Q: What does ML-r2SCAN with HSE06's shift give for amorphous ZrNbSiOx (Zr:Nb:Si = 66:24:10) (remark: a learned potential made the glass; this method failed a lab check)?
A: The estimated Tauc optical gap is 4.48 eV.

Task: estimate the ML-r2SCAN with HSE06's shift result for amorphous scandium aluminum oxide (Al/(Sc+Al) = 0.26) (remark: a learned potential made the glass; this method failed a lab check).
Answer: estimated Tauc optical gap 5.56 eV

Task: estimate the ML-r2SCAN with HSE06's shift result for amorphous SnWZnOx (Sn:W:Zn = 74:15:11) (remark: a learned potential made the glass; this method failed a lab check).
Answer: estimated Tauc optical gap 3.06 eV

Task: estimate the ML-r2SCAN with HSE06's shift result for amorphous B61Pd21Al12Ca6 oxide (remark: a learned potential made the glass; this method failed a lab check).
Answer: estimated Tauc optical gap 4.02 eV

Q: What does ML-r2SCAN with HSE06's shift give for amorphous In–Ge–Se (5 at.% In, 19 at.% Ge and 76 at.% Se) (remark: a learned potential made the glass; this method failed a lab check)?
A: The estimated Tauc optical gap is 1.66 eV.

Task: estimate the ML-r2SCAN with HSE06's shift result for amorphous B48Al46Te6 oxide (remark: a learned potential made the glass; this method failed a lab check).
Answer: estimated Tauc optical gap 5.31 eV

Q: What does ML-r2SCAN with HSE06's shift give for amorphous Ge–Sb–Se (13 at.% Ge, 3 at.% Sb and 84 at.% Se) (remark: a learned potential made the glass; this method failed a lab check)?
A: The estimated Tauc optical gap is 1.59 eV.

Task: estimate the ML-r2SCAN with HSE06's shift result for amorphous LaHfSiTaOx (La:Hf:Si:Ta = 54:24:17:5) (remark: a learned potential made the glass; this method failed a lab check).
Answer: estimated Tauc optical gap 5.47 eV

Q: What does ML-r2SCAN with HSE06's shift give for amorphous Hf–Si–Se–S (26 at.% Hf, 18 at.% Si, 28 at.% Se and 28 at.% S) (remark: a learned potential made the glass; this method failed a lab check)?
A: The estimated Tauc optical gap is 2.13 eV.

Q: What does ML-r2SCAN with HSE06's shift give for amorphous ZrYHfSiOx (Zr:Y:Hf:Si = 48:23:16:13) (remark: a learned potential made the glass; this method failed a lab check)?
A: The estimated Tauc optical gap is 5.32 eV.

Q: What does ML-r2SCAN with HSE06's shift give for amorphous Ti–Si–Te–Se (9 at.% Ti, 33 at.% Si, 50 at.% Te and 8 at.% Se) (remark: a learned potential made the glass; this method failed a lab check)?
A: The estimated Tauc optical gap is 1.24 eV.

Task: estimate the ML-r2SCAN with HSE06's shift result for amorphous Al57Ti24Co19 oxide (remark: a learned potential made the glass; this method failed a lab check).
Answer: estimated Tauc optical gap 4.21 eV